# Approximate values from a learned model (not first-principles results)

[ML-r2SCAN+rVV10 and r2SCAN] Ba2SeS2 (space group Immm, no. 71): electron Frohlich coupling = 2.29
[ML-r2SCAN+rVV10 and r2SCAN] Ag2GeTeS2 (space group Imm2, no. 44): electron Frohlich coupling = 0.208
[ML-r2SCAN+rVV10 and r2SCAN] Cd4TeSe2O (space group I-42m, no. 121): electron Frohlich coupling = 0.347
[ML-r2SCAN] LiZn3PN4 (space group P-43m, no. 215): electron Frohlich coupling = 0.77